Properties predicted by machine learning for possibly hypothetical materials:

1. Au in the Ru matrix (T = 500 K): ML-DFT (r2SCAN) segregation free energy at grain boundaries (ΔF_seg) -0.72 eV
2. potassium tantalate/strontium hafnate heterojunction on a (001) Ba0.5Pb0.5TiO3 substrate: an ML model of a dielectric-dependent hybrid + SOC (remark: this method failed a lab check) valence band discontinuity ΔE_v (positive if higher in KTaO3) 0.18 eV
3. amorphous Si90Hf10 oxynitride with 5% N: ML-r2SCAN+rVV10 (remark: a learned potential made the glass) ρ 2.84 g/cm3
4. CuRh (Pbca), (100) surface: ML-DFT (r2SCAN) workfunction 4.90 eV
5. Sc (scandium) (P63/mmc), isolated V impurity: ML-DFT (r2SCAN) solution enthalpy referenced to the pure solute element 0.68 eV
6. β-(AlxGa1−x)2O3 (x = 0.625)/β-(AlxIn1−x)2O3 (x = 0.75) heterojunction on a (001) β-Al1.5In0.5O3 substrate: an ML model of a dielectric-dependent hybrid + SOC (remark: this method failed a lab check) conduction band discontinuity ΔE_c (positive if higher in β-Al1.5In0.5O3) -0.28 eV
7. largely disordered CdTc on top of amorphous alumina: ML-DFT (r2SCAN) (remark: a learned potential made the glass; this method failed a lab check) metal gate effective work function 4.02 eV
8. amorphous 88.9BaO-9.4B2O3-1.7La2O3 (mol%): ML-r2SCAN with HSE06's shift (remark: a learned potential made the glass; this method failed a lab check) predicted Tauc gap energy E_T 3.88 eV
9. Ag2PO3F (silver monofluorophosphate) (C2/c), point defect F_i: ML-r2SCAN with HSE06 band edges (remark: further charges may be stable) transition level ε(0/-) measured from the VBM 1.18 eV
10. Rb2HTeI (R3m): ML-hybrid DFT (HSE06) predicted bandgap energy 3.62 eV
11. Cr (Im-3m), dilute Ti solute: ML-DFT (r2SCAN) solution enthalpy referenced to the pure solute element 0.39 eV
12. amorphous Co59Zr16P17Sc8: ML-DFT (r2SCAN) (remark: a learned potential made the glass; the modulus is about 15% above a fully relaxed glass's) Young's modulus 143 GPa
13. (1 0 1)-oriented Ag5SiO4 surface (Pnnm), from the bulk band edges: ML-DFT (r2SCAN) IP 5.63 eV
14. amorphous 57.6La2O3-30.5ZrO2-11.9Al2O3 (mol%): ML-r2SCAN+rVV10 (remark: a learned potential made the glass) Young's modulus 91 GPa
15. BaMg5Au3 (Cmcm): ML-DFT (LDA) predicted bandgap energy 0.00 eV
16. molybdenum disilicide (001)/RbTmS2(10-14) stack, lattice match 2: ML-r2SCAN+rVV10 (remark: this method failed a lab check) W_sep 0.79 J m⁻²